Compound; Symmetry; System; Method; Median speed of heat-carrying phonons [km s⁻¹]
SrCaB5O9Cl·H2O; P1; T = 300 K; ML-r2SCAN; 2.90
AlTiV2O6 (aluminum titanium vanadium oxide); R3; T = 300 K; ML-r2SCAN+U; 4.43
C20H25NO5; P1; T = 300 K; ML-r2SCAN+rVV10; 2.29
Zr2FePdSb2 (zirconium iron palladium antimonide); P-1; T = 300 K; ML-r2SCAN; 2.59